Properties predicted by machine learning for known or invented materials (not first-principles results)

Calculations on glassy Si₁₃Te₈₀Y₇ with ML-r²SCAN+rVV10 (remark: a learned potential made the glass) yield a gravimetric density of 5.14 g cm⁻³. Calculations on Ga₂Sr₃P₄ (No. 62) (temperature: 300) with ML-r²SCAN yield a r2SCAN-BTE orientationally averaged lattice thermal conductivity at 300 K in the isotopically pure limit of 2.43 W/(m K). Calculations on Co₂Nd₅B₆ (No. 166) with ML-r²SCAN yield a modulus of elasticity in shear of 61 GPa. With ML-r²SCAN+rVV10, we obtain for the Mg₂BaSeO₂ (0 4 -1) surface (No. 1) an ionization potential of 4.28 eV. Calculations on MgBa₄F₁₀ (No. 87) with ML-r²SCAN yield a static dielectric constant ε0 of 9.9. With ML-r²SCAN with HSE06's shift, we obtain for amorphous Ta78Al22 oxide (remark: a learned potential made the glass; this method failed a lab check) an estimated Tauc optical gap of 4.76 eV. With ML-r²SCAN, we obtain for NiGeTe (No. 198) an estimated bandgap of 0.00 eV. Calculations on the neutral nitrogen vacancy (V_N) in Hf₄Ca₃N₈ (No. 166) (N-rich) with ML-r²SCAN yield a formation enthalpy of -0.63 eV. With ML-r²SCAN+rVV10 with HSE06 band edges, we obtain for a cubic CaF₂(111)/tetragonal SnF₄(001) heterostructure a valence band offset ΔEv (positive if lower in SnF₄) of 2.85 eV. Calculations on Zn₂₁Pd₅ (No. 42) with ML-r²SCAN yield a ħω_p of 5.93 eV. Calculations on In0.0625Ga0.9375As0.5625Sb0.4375/In0.5Al0.25Ga0.25As on GaSb(001) with ML-HSE06+SOC (remark: this method failed a lab check) yield a conduction band offset ΔEc (positive if lower in In₀.₀₆₂₅Ga₀.₉₃₇₅As₀.₅₆₂₅Sb₀.₄₃₇₅) of -0.03 eV. With ML-r²SCAN+rVV10 with HSE06 band edges, we obtain for Fm-3m Ag(111) on Ia-3 Sc2O3(100) (remark: this method failed a lab check) an n-type Schottky barrier height of 2.41 eV. Calculations on the Co₄LuB (10-10) surface (No. 191) with ML-RPBE yield an E_ads(H) from RPBE of -0.75 eV. Calculations on BaBF₅ (No. 31) with ML-r²SCAN yield a high-frequency dielectric constant ε∞ (r2SCAN) of 2.09. Calculations on a monoclinic Bi₂Se₃O₁₀(100)/tetragonal SrMoO₄(001) heterostructure with ML-r²SCAN+rVV10 with HSE06 band edges yield a valence band offset ΔEv (positive if lower in SrMoO₄) of -0.12 eV. With ML-r²SCAN+U, we obtain for Na3CoF6 (P21/c) (remark: without LO-TO splitting) a maximum zone-center phonon frequency (no LO-TO splitting) of 545 cm-1. Calculations on Ga₂RuPd₆Mn₃Sc₆ (No. 12) with ML-r²SCAN yield an incompressibility of 120 GPa. Calculations on the V₅Sb₃P₄O₂₉ (2 1 1) surface (No. 217) (from the bulk band edges) with ML-HSE yield an ionization potential of 9.13 eV. With ML-r²SCAN+rVV10 on a learned potential's paths, we obtain for Ca migration by the interstitial mechanism in Ca5Sn2P6 (Pbam) (charge: 2, path: the easiest) a diffusion barrier of 0.78 eV. With ML-r²SCAN, we obtain for FeSb in contact with ZrO₂, interfacial oxygen 2 nm⁻² (remark: a learned potential made the glass; this method failed a lab check) an effective workfunction Φ_eff of 4.71 eV. With ML-r²SCAN+rVV10, we obtain for Sr₇CsSb₃Te₃ (No. 146) an incompressibility of 30.0 GPa. With ML-r²SCAN+rVV10, we obtain for the (001) surface of Tl2Sc2NpS6 (C2/m) a surface energy of 0.26 J m-2. Calculations on CrCaBa₂N₄ (No. 59) with ML-r²SCAN yield a modulus of elasticity in shear of 32.1 GPa. With ML-r²SCAN and r²SCAN+rVV10, we obtain for Ba3SmInS6 (R-3c) an ion-clamped dielectric constant of 5.39. Calculations on La2Au3Al4Ge (P-4m2) with ML-r²SCAN yield an enthalpy of formation of -0.77 eV per atom. With ML-r²SCAN with HSE06's shift, we obtain for amorphous Al52Nb42Co6 oxide (remark: a learned potential made the glass; this method failed a lab check) an estimated Tauc optical gap of 4.31 eV. With ML-r²SCAN, we obtain for the IrLa₂ (1 1 2) surface (No. 62) a work function Φ of 2.78 eV. With ML-HSE, we obtain for amorphous Si46Ti43Al6Sc5 oxide (remark: a learned potential made the glass) an estimated electronic band gap taking tail states into account of 4.42 eV. Calculations on Sr₆AsC (No. 12) with ML-r²SCAN+rVV10 yield a ħω_p of 1.76 eV. Calculations on a dilute Cu solute in Ag (Fm-3m) with ML-r²SCAN yield a solution energy relative to the elemental solute of 0.42 eV. With ML-r²SCAN with hybrid band edges, we obtain for the interface between La₀.₆Ga₀.₄O₁.₅ and 4H-SiC (remark: a learned potential made the glass; this method failed a lab check) a conduction-band offset ΔEc (barrier for electrons) of 0.11 eV. Calculations on a HfPd₃/Si(111) stack, with interfacial H with ML-r²SCAN with HSE06 band edges (remark: this method failed a lab check) yield an n-type Schottky barrier height of 0.61 eV.